A fitted model's guesses for possibly hypothetical materials (not simulated directly):

[ML-DFT (r2SCAN)] a-Sn–Zr–Si–Al–O (20.9 at.% Sn, 6.7 at.% Zr, 3.7 at.% Si, 2.4 at.% Al and 66.3 at.% O) (remark: a learned potential made the glass): zero-frequency dielectric constant = 14
[ML-DFT (r2SCAN)] Sn0.56Al0.37In0.07O1.78 glass (remark: a learned potential made the glass): zero-frequency dielectric constant = 13
[ML-DFT (r2SCAN)] Al0.66Ta0.19H0.15 glass (mass density 2.021 g cm⁻³) (remark: a learned potential made the glass): zero-frequency dielectric constant = 15
[ML-DFT (r2SCAN)] La0.48Hf0.47Ta0.05O1.785 glass (remark: a learned potential made the glass): zero-frequency dielectric constant = 22
[ML-DFT (r2SCAN)] amorphous Hf47Si35Ti18 oxide (remark: a learned potential made the glass): zero-frequency dielectric constant = 12
[ML-DFT (r2SCAN)] Al0.47Zr0.25La0.23Nb0.05O1.675 glass (remark: a learned potential made the glass): zero-frequency dielectric constant = 17
[ML-DFT (r2SCAN)] Ge0.4Si0.32B0.28O1.86 glass (remark: a learned potential made the glass): zero-frequency dielectric constant = 4.5
[ML-DFT (r2SCAN)] amorphous Ge20P52S16Te12 (remark: a learned potential made the glass): zero-frequency dielectric constant = 14
[ML-DFT (r2SCAN)] Y0.5Ta0.5O2 glass (remark: a learned potential made the glass): zero-frequency dielectric constant = 19
[ML-DFT (r2SCAN)] Ge0.22Sb0.16Te0.48Se0.14 glass (remark: a learned potential made the glass): zero-frequency dielectric constant = 31
[ML-DFT (r2SCAN)] a-Si–Ti–O (29 at.% Si, 4.3 at.% Ti and 66.7 at.% O) (remark: a learned potential made the glass): zero-frequency dielectric constant = 4.5
[ML-DFT (r2SCAN)] Sn0.54Ga0.2Ge0.19Zr0.07O1.9 glass (remark: a learned potential made the glass): zero-frequency dielectric constant = 13
[ML-DFT (r2SCAN)] Ga0.54In0.46O1.5 glass (remark: a learned potential made the glass): zero-frequency dielectric constant = 14
[ML-DFT (r2SCAN)] amorphous Co97Sr3 oxide (remark: a learned potential made the glass): zero-frequency dielectric constant = 14
[ML-DFT (r2SCAN)] amorphous La53Si35Co12 oxide (remark: a learned potential made the glass): zero-frequency dielectric constant = 16
[ML-DFT (r2SCAN)] amorphous Si47Na40Al13 oxide (remark: a learned potential made the glass): zero-frequency dielectric constant = 5.9
[ML-DFT (r2SCAN)] SiBOxNy glass (Si:B = 90:10, O:N = 72:28) (remark: a learned potential made the glass): zero-frequency dielectric constant = 4.8
[ML-DFT (r2SCAN)] amorphous Ca87W13 oxynitride with 8% N (remark: a learned potential made the glass): zero-frequency dielectric constant = 14
[ML-DFT (r2SCAN)] Si0.39K0.37Na0.24O1.085 glass (remark: a learned potential made the glass): zero-frequency dielectric constant = 6.7
[ML-DFT (r2SCAN)] amorphous B56Al44 oxide (remark: a learned potential made the glass): zero-frequency dielectric constant = 5.5
[ML-DFT (r2SCAN)] amorphous Ge23Sb23S36Te18 (remark: a learned potential made the glass): zero-frequency dielectric constant = 23
[ML-DFT (r2SCAN)] Al0.51Bi0.24Nb0.14Zr0.11O1.695 glass (remark: a learned potential made the glass): zero-frequency dielectric constant = 17
[ML-DFT (r2SCAN)] amorphous Al58Si33Ti9 oxide (remark: a learned potential made the glass): zero-frequency dielectric constant = 7.3
[ML-DFT (r2SCAN)] Ti0.82Ga0.18O1.91 glass (remark: a learned potential made the glass): zero-frequency dielectric constant = 27
[ML-DFT (r2SCAN)] Ti0.34Zn0.32Ta0.25Nb0.09O1.85 glass (remark: a learned potential made the glass): zero-frequency dielectric constant = 22
[ML-DFT (r2SCAN)] Al0.65N0.09H0.26 glass (mass density 1.885 g cm⁻³) (remark: a learned potential made the glass): zero-frequency dielectric constant = 12
[ML-DFT (r2SCAN)] B0.79La0.21O1.5 glass (remark: a learned potential made the glass): zero-frequency dielectric constant = 8
[ML-DFT (r2SCAN)] amorphous Zn63P33In4 oxide (remark: a learned potential made the glass): zero-frequency dielectric constant = 9
[ML-DFT (r2SCAN)] Sn0.17Ge0.22As0.35Te0.26 glass (remark: a learned potential made the glass): zero-frequency dielectric constant = 32
[ML-DFT (r2SCAN)] amorphous Al74Si14Hf12 oxide (remark: a learned potential made the glass): zero-frequency dielectric constant = 9
[ML-DFT (r2SCAN)] SiSrOxNy glass (Si:Sr = 74:26, O:N = 94:6) (remark: a learned potential made the glass): zero-frequency dielectric constant = 6.8
[ML-DFT (r2SCAN)] Hf0.44Ge0.2Te0.36 glass (remark: a learned potential made the glass): zero-frequency dielectric constant = 20